Learned estimates of DFT results for real and hypothetical materials

When amorphous Al37Mg36Sb27 oxide is calculated with ML-r²SCAN (remark: a learned potential made the glass), the estimated band gap (tail states included) is 3.2 eV.